# Surrogate-model predictions for known or invented materials

FeSbO4 [P2/c], (011) slab by ML-r²SCAN => surface energy 1.25 J/m2
ScTi3 intermetallic [Pm-3m] by ML-r²SCAN => predicted band gap 0.00 eV
GaN channel with an a-As2O5 dielectric by ML-r2SCAN with hybrid band edges (remark: a learned potential made the glass; this method failed a lab check) => electron barrier 1.28 eV
amorphous Si61Sc29Al10 oxide by ML-HSE06 (remark: a learned potential made the glass) => predicted gap with tail states 5.63 eV
strontium aluminum silicide SrAl2Si2 [P-3m1], (01-12) slab by ML-r2SCAN+rVV10 => work function 3.56 eV
Al (111) (Fm-3m) deposited on Cu2ZnGeSe4 (001) (I-42m) by ML-r2SCAN+rVV10 with HSE06 band edges (remark: this method failed a lab check) => electron barrier 0.06 eV
MgTi3C2As2 [P2/m] by ML-r²SCAN => energy of formation -0.76 eV/atom
tantalum oxide Ta2O [Pnnm], (120) slab by ML-r²SCAN => surface energy 2.11 J/m2
CsRb2Cd3In3Cl18 [Cc] by ML-r2SCAN+rVV10 => shear modulus 6.9 GPa
Ra2MgV9O20 [P-4m2] by ML-HSE06 => predicted band gap 2.58 eV
Sc3Mg2Ir3 intermetallic [P4/mmm], (001) slab by ML-r²SCAN => surface energy 0.72 J/m2
Y2ThRh [Pnma], (011) surface by ML-r²SCAN => work function 2.98 eV
ytterbium aluminum carbide YbAl3C3 [P6_3/mmc] by ML-HSE06 => predicted band gap 0.60 eV
ordered Zr0.5Ti0.5Se2 [Cm] by ML-HSE06 => predicted band gap 0.46 eV
Mg3Pt2 [I4/mmm], (105) surface by ML-r2SCAN+rVV10 => work function 4.08 eV
manganese beryllium niobium germanide Mn4Be3Nb2Ge3 [P4mm] by ML-r²SCAN => plasma frequency 2.44 eV
KTaxNb1−xO3 (x = 0.5)–KNbO3 heterointerface (substrate: SrHfO3(001)) by an ML model of a dielectric-dependent hybrid + spin-orbit coupling (remark: this method failed a lab check) => hole barrier from the first layer into the second -0.07 eV
SrHfO3 (010) (Pnma) on a BaCu2O2 (001) (I4_1/amd) substrate by ML-r2SCAN+rVV10 (remark: this method failed a lab check) => work of separation 2.65 J/m²
CoSi2 (110) (Fm-3m) deposited on AlGaAs2 (100) (P-4m2) [zincblende (110)] by ML-r2SCAN+rVV10 with HSE06 band edges (remark: this method failed a lab check) => electron barrier 0.78 eV
3C-SiC (110) contacted by W2B by ML-r2SCAN with HSE06 band edges (remark: this method failed a lab check) => electron barrier 0.53 eV
Sc2RuCu intermetallic [Fm-3m], (100) slab by ML-RPBE => adsorption energy of H by RPBE -0.66 eV
Ca2LuGe4Pt4 [Cm] by ML-r²SCAN => plasma frequency 3.82 eV
In0.8125Al0.1875As0.5P0.5–GaSb heterointerface (substrate: InP(001)) by ML-HSE06 + spin-orbit coupling (remark: this method failed a lab check) => hole barrier from the first layer into the second -1.12 eV
amorphous silicon hafnium oxynitride (Hf/(Si+Hf) = 0.23, N/(N+O) = 0.37) by ML-r2SCAN+rVV10 (remark: a learned potential made the glass) => density 4.26 g/cm³